Surrogate-model predictions for known or invented materials:

When the PbGeO3/NaSbO3 heterojunction, (001) orientation, at the in-plane lattice constant of SrTiO3 is calculated with an ML model of a dielectric-dependent hybrid with spin–orbit coupling (remark: this method failed a lab check), the band offset VBM(PbGeO3) − VBM(NaSbO3) is 1.66 eV.

When the KTaO3/AgNbO3 heterojunction, (001) orientation, at the in-plane lattice constant of Ca0.5Pb0.5HfO3 is calculated with an ML model of a dielectric-dependent hybrid with spin–orbit coupling (remark: this method failed a lab check), the band offset VBM(KTaO3) − VBM(AgNbO3) is -0.74 eV.

When the NaTaO3/BiGaO3 heterojunction, (001) orientation, at the in-plane lattice constant of CaHf0.75Ti0.25O3 is calculated with an ML model of a dielectric-dependent hybrid with spin–orbit coupling (remark: this method failed a lab check), the band offset VBM(NaTaO3) − VBM(BiGaO3) is -1.08 eV.

We ran an ML model of a dielectric-dependent hybrid with spin–orbit coupling on the SrxPb1−xTiO3 (x = 0.5)/LaAlxSc1−xO3 (x = 0.75) heterojunction, (001) orientation, at the in-plane lattice constant of PbSnO3 (remark: this method failed a lab check) and found that its band offset VBM(Sr0.5Pb0.5TiO3) − VBM(LaAl0.75Sc0.25O3) is 0.91 eV.

We ran an ML model of a dielectric-dependent hybrid with spin–orbit coupling on SrZr0.25Ge0.75O3/La0.5Bi0.5ScO3 on Sr0.5Pb0.5HfO3(001) (remark: this method failed a lab check) and found that its band offset VBM(SrZr0.25Ge0.75O3) − VBM(La0.5Bi0.5ScO3) is -0.59 eV.

We ran an ML model of a dielectric-dependent hybrid with spin–orbit coupling on CaSnO3/Sr0.5Pb0.5Zr0.5Ti0.5O3 on Sr0.5Ca0.5HfO3(001) (remark: this method failed a lab check) and found that its band offset VBM(CaSnO3) − VBM(Sr0.5Pb0.5Zr0.5Ti0.5O3) is -1.68 eV.

We ran an ML model of a dielectric-dependent hybrid with spin–orbit coupling on the β-(InxGa1−x)2O3 (x = 0.125)/β-Al1.25In0.5Ga0.25O3 heterojunction, (001) orientation, at the in-plane lattice constant of β-Al0.5In0.25Ga1.25O3 (remark: this method failed a lab check) and found that its band offset VBM(β-In0.25Ga1.75O3) − VBM(β-Al1.25In0.5Ga0.25O3) is 0.14 eV.

When the β-(InxGa1−x)2O3 (x = 0.25)/β-(AlxGa1−x)2O3 (x = 0.375) heterojunction, (−201) orientation, at the in-plane lattice constant of β-AlGaO3 is calculated with an ML model of a dielectric-dependent hybrid with spin–orbit coupling (remark: this method failed a lab check), the band offset VBM(β-In0.5Ga1.5O3) − VBM(β-Al0.75Ga1.25O3) is 0.51 eV.

We ran an ML model of a dielectric-dependent hybrid with spin–orbit coupling on the SrHfxTi1−xO3 (x = 0.75)/BaxPb1−xSnO3 (x = 0.5) heterojunction, (001) orientation, at the in-plane lattice constant of Sr0.5Pb0.5HfO3 (remark: this method failed a lab check) and found that its band offset VBM(SrHf0.75Ti0.25O3) − VBM(Ba0.5Pb0.5SnO3) is -0.19 eV.

We ran an ML model of a dielectric-dependent hybrid with spin–orbit coupling on PbTiO3/KNb0.75Sb0.25O3 on AgTaO3(001) (remark: this method failed a lab check) and found that its band offset VBM(PbTiO3) − VBM(KNb0.75Sb0.25O3) is 1.35 eV.

We ran an ML model of a dielectric-dependent hybrid with spin–orbit coupling on the BaxPb1−xTiO3 (x = 0.5)/LaAlxIn1−xO3 (x = 0.5) heterojunction, (001) orientation, at the in-plane lattice constant of CaTiO3 (remark: this method failed a lab check) and found that its band offset VBM(Ba0.5Pb0.5TiO3) − VBM(LaAl0.5In0.5O3) is 1.30 eV.

When KNbO3/KTa0.5Sb0.5O3 on Sr0.5Ca0.5TiO3(001) is calculated with an ML model of a dielectric-dependent hybrid with spin–orbit coupling (remark: this method failed a lab check), the band offset VBM(KNbO3) − VBM(KTa0.5Sb0.5O3) is 0.63 eV.

When the β-Al0.25In0.5Ga1.25O3/β-AlInxGa1−xO3 (x = 0.25) heterojunction, (010) orientation, at the in-plane lattice constant of β-Al0.25Ga1.75O3 is calculated with an ML model of a dielectric-dependent hybrid with spin–orbit coupling (remark: this method failed a lab check), the band offset VBM(β-Al0.25In0.5Ga1.25O3) − VBM(β-AlIn0.25Ga0.75O3) is 0.24 eV.

When the β-AlxIn1−xGaO3 (x = 0.75)/β-AlGaO3 heterojunction, (001) orientation, at the in-plane lattice constant of β-Al0.25In0.25Ga1.5O3 is calculated with an ML model of a dielectric-dependent hybrid with spin–orbit coupling (remark: this method failed a lab check), the band offset VBM(β-Al0.75In0.25GaO3) − VBM(β-AlGaO3) is 0.07 eV.

When the SrxPb1−xTiO3 (x = 0.5)/BaTiO3 heterojunction, (001) orientation, at the in-plane lattice constant of LSAT is calculated with an ML model of a dielectric-dependent hybrid with spin–orbit coupling (remark: this method failed a lab check), the band offset VBM(Sr0.5Pb0.5TiO3) − VBM(BaTiO3) is 0.98 eV.

When the CaZrxTi1−xO3 (x = 0.75)/NaSbO3 heterojunction, (001) orientation, at the in-plane lattice constant of LaAlO3 is calculated with an ML model of a dielectric-dependent hybrid with spin–orbit coupling (remark: this method failed a lab check), the band offset VBM(CaZr0.75Ti0.25O3) − VBM(NaSbO3) is 0.86 eV.

When the CaZrxHf1−xO3 (x = 0.5)/Ba0.5Ca0.5Hf0.75Ge0.25O3 heterojunction, (001) orientation, at the in-plane lattice constant of NdScO3 is calculated with an ML model of a dielectric-dependent hybrid with spin–orbit coupling (remark: this method failed a lab check), the band offset VBM(CaZr0.5Hf0.5O3) − VBM(Ba0.5Ca0.5Hf0.75Ge0.25O3) is 0.05 eV.

We ran an ML model of a dielectric-dependent hybrid with spin–orbit coupling on the β-(AlxGa1−x)2O3 (x = 0.25)/β-(AlxIn1−x)2O3 (x = 0.75) heterojunction, (001) orientation, at the in-plane lattice constant of β-Ga2O3 (remark: this method failed a lab check) and found that its band offset VBM(β-Al0.5Ga1.5O3) − VBM(β-Al1.5In0.5O3) is 0.29 eV.

We ran an ML model of a dielectric-dependent hybrid with spin–orbit coupling on the BaHfxTi1−xO3 (x = 0.75)/BaSnO3 heterojunction, (001) orientation, at the in-plane lattice constant of PrScO3 (remark: this method failed a lab check) and found that its band offset VBM(BaHf0.75Ti0.25O3) − VBM(BaSnO3) is 0.33 eV.

We ran an ML model of a dielectric-dependent hybrid with spin–orbit coupling on the β-Al1.25In0.5Ga0.25O3/β-Al0.5In0.25Ga1.25O3 heterojunction, (−201) orientation, at the in-plane lattice constant of β-AlScO3 (remark: this method failed a lab check) and found that its band offset VBM(β-Al1.25In0.5Ga0.25O3) − VBM(β-Al0.5In0.25Ga1.25O3) is -0.04 eV.

We ran an ML model of a dielectric-dependent hybrid with spin–orbit coupling on the BaHfxTi1−xO3 (x = 0.75)/PbSnO3 heterojunction, (001) orientation, at the in-plane lattice constant of LaScO3 (remark: this method failed a lab check) and found that its band offset VBM(BaHf0.75Ti0.25O3) − VBM(PbSnO3) is -0.69 eV.

We ran an ML model of a dielectric-dependent hybrid with spin–orbit coupling on β-Al0.5In0.25Ga1.25O3/β-AlIn0.25Ga0.75O3 on β-Al0.75Ga1.25O3(001) (remark: this method failed a lab check) and found that its band offset VBM(β-Al0.5In0.25Ga1.25O3) − VBM(β-AlIn0.25Ga0.75O3) is 0.21 eV.

When Ca0.5Pb0.5Zr0.25Hf0.75O3/SrZrO3 on Ba0.5Sr0.5ZrO3(001) is calculated with an ML model of a dielectric-dependent hybrid with spin–orbit coupling (remark: this method failed a lab check), the band offset VBM(Ca0.5Pb0.5Zr0.25Hf0.75O3) − VBM(SrZrO3) is 1.33 eV.

We ran an ML model of a dielectric-dependent hybrid with spin–orbit coupling on the CaSnxTi1−xO3 (x = 0.25)/PbZrO3 heterojunction, (001) orientation, at the in-plane lattice constant of KTa0.5Nb0.5O3 (remark: this method failed a lab check) and found that its band offset VBM(CaSn0.25Ti0.75O3) − VBM(PbZrO3) is -1.03 eV.

When the BiScO3/AgNbO3 heterojunction, (001) orientation, at the in-plane lattice constant of SrTiO3 is calculated with an ML model of a dielectric-dependent hybrid with spin–orbit coupling (remark: this method failed a lab check), the band offset VBM(BiScO3) − VBM(AgNbO3) is 0.04 eV.

When the β-AlGaO3/β-Al0.25In0.25Ga1.5O3 heterojunction, (010) orientation, at the in-plane lattice constant of β-Al0.25In0.25Ga1.5O3 is calculated with an ML model of a dielectric-dependent hybrid with spin–orbit coupling (remark: this method failed a lab check), the band offset VBM(β-AlGaO3) − VBM(β-Al0.25In0.25Ga1.5O3) is -0.01 eV.

When the β-AlInxGa1−xO3 (x = 0.25)/β-(AlxIn1−x)2O3 (x = 0.75) heterojunction, (−201) orientation, at the in-plane lattice constant of β-Ga2O3 is calculated with an ML model of a dielectric-dependent hybrid with spin–orbit coupling (remark: this method failed a lab check), the band offset VBM(β-AlIn0.25Ga0.75O3) − VBM(β-Al1.5In0.5O3) is -0.01 eV.

We ran an ML model of a dielectric-dependent hybrid with spin–orbit coupling on the BaxCa1−xHfO3 (x = 0.5)/KxNa1−xNbO3 (x = 0.5) heterojunction, (001) orientation, at the in-plane lattice constant of Ba0.5Pb0.5TiO3 (remark: this method failed a lab check) and found that its band offset VBM(Ba0.5Ca0.5HfO3) − VBM(K0.5Na0.5NbO3) is -0.39 eV.

We ran an ML model of a dielectric-dependent hybrid with spin–orbit coupling on the β-Al1.25In0.25Ga0.5O3/β-(AlxGa1−x)2O3 (x = 0.125) heterojunction, (010) orientation, at the in-plane lattice constant of β-AlGaO3 (remark: this method failed a lab check) and found that its band offset VBM(β-Al1.25In0.25Ga0.5O3) − VBM(β-Al0.25Ga1.75O3) is -0.16 eV.

When Ba0.5Sr0.5Zr0.25Hf0.75O3/SrHfO3 on SrZrO3(001) is calculated with an ML model of a dielectric-dependent hybrid with spin–orbit coupling (remark: this method failed a lab check), the band offset VBM(Ba0.5Sr0.5Zr0.25Hf0.75O3) − VBM(SrHfO3) is 0.04 eV.

When the β-(InxGa1−x)2O3 (x = 0.125)/β-(AlxGa1−x)2O3 (x = 0.375) heterojunction, (010) orientation, at the in-plane lattice constant of β-Al0.75Ga1.25O3 is calculated with an ML model of a dielectric-dependent hybrid with spin–orbit coupling (remark: this method failed a lab check), the band offset VBM(β-In0.25Ga1.75O3) − VBM(β-Al0.75Ga1.25O3) is -0.02 eV.

We ran an ML model of a dielectric-dependent hybrid with spin–orbit coupling on KNb0.5Sb0.5O3/BaTiO3 on KTa0.75Nb0.25O3(001) (remark: this method failed a lab check) and found that its band offset VBM(KNb0.5Sb0.5O3) − VBM(BaTiO3) is -0.62 eV.